Calculated results with some random noise added

[approximate r2SCAN] bixbyite Sc2O3, Y substituting Sc and migrating via a Sc vacancy [-3]: migration enthalpy (along [1 1 -1]) = 3.04 eV
[approximate r2SCAN] GaAs, Te_As–V_As pair in the +2 charge state, zinc-blende (remark: The guest and the vacancy have formal charges of one sign, so they may repel, and be kept together only by the definition; The lowest form's or the saddle's largest moves, in the smaller cell and then in HSE06, add up to over 0.8 Å, so HSE06's value is less sure): activation energy for migration (in all three dimensions) = 2.68 eV
[approximate r2SCAN] SiC (P63mc), F in interstitial configuration, q = -1, 4H: migration barrier (within the (0 0 1) plane) = 2.15 eV
[approximate r2SCAN] SnO2, H_i(+1), rutile: energy barrier for diffusion (excluding formation) (along [0 0 1]) = 1.21 eV
[approximate HSE06] MoS2, interstitial Au carrying total charge +1, bulk 2H (remark: r2SCAN's barrier changed by -0.11 eV from the smaller supercell to the larger, so it may not be converged in the cell's size): migration barrier (within the (0 0 1) plane) = 0.31 eV
[approximate r2SCAN] Si2N2O (Cmc21), Mn_int, q = +2, orthorhombic, unpaired electrons: 5: long-range migration barrier (along [0 0 1]) = 0.51 eV
[approximate r2SCAN] Al2O3, substitutional La on the Al sublattice diffusing with a Al vacancy in the -3 charge state, θ-phase (remark: The r2SCAN search in the smaller supercell gave a path whose top lies 0.3 eV above this path's highest saddle in that same cell): hopping barrier for long-range diffusion (along [0 1 0]) = 3.29 eV
[approximate HSE06] zircon, ZrSiO4, mobile interstitial B in the +3 charge state: diffusion barrier (along [0 0 1]) = 0.54 eV
[approximate r2SCAN] In2O3, N_O with a neighbouring V_O in the +1 charge state, bixbyite: migration energy (in all three dimensions) = 1.54 eV
[approximate r2SCAN] GeO2 (P3121), interstitial Si diffusion, α-quartz, charge +4 (remark: The lowest form's or the saddle's largest moves, in the smaller cell and then in HSE06, add up to over 0.8 Å, so HSE06's value is less sure): migration barrier (along [0 0 1]) = 1.32 eV
[approximate HSE06] bixbyite Y2O3, F_O-V_O pair in charge state +3 (remark: The guest and the vacancy have formal charges of one sign, so they may repel, and be kept together only by the definition): migration enthalpy (in all three dimensions) = 1.52 eV
[approximate DFT-r2SCAN] SnO (P4/nmm), vanadium migration by the interstitial mechanism, tetragonal, charge +3 (remark: The search reached its limit of time before it had tried every likely hop, so a lower path is likelier than usual; r2SCAN's barrier changed by +0.93 eV from the smaller supercell to the larger, so it may not be converged in the cell's size; The lowest form's or the saddle's largest moves, in the smaller cell and then in HSE06, add up to over 0.8 Å, so HSE06's value is less sure): migration barrier (within the (0 0 1) plane) = 2.02 eV
[approximate r2SCAN] hexagonal La2O3, 0 state of Pt atom at an interstitial site: migration energy (within the (0 0 1) plane) = 1.23 eV
[approximate r2SCAN] rock-salt MgO, N on O moving with a neighbouring V_O with charge +1: rate-limiting migration barrier (in all three dimensions) = 3.26 eV
[approximate r2SCAN] Ti, In on Ti moving with a neighbouring V_Ti, hcp: activation energy for migration (within the (0 0 1) plane) = 1.2 eV
[approximate r2SCAN] diamond, Sb_i(+1), unpaired electrons: 2 (remark: The final single points moved r2SCAN's barrier by +0.16 eV, so it depends on the k-points, or on which electronic state a run finds; If the spin changes on the way, to 0 unpaired electrons, the barrier in r2SCAN could be as low as 5.20 eV; If the spin changes on the way, to 0 unpaired electrons, the barrier in HSE06 could be as low as 5.27 eV): kinetic barrier to long-range diffusion (in all three dimensions) = 5.93 eV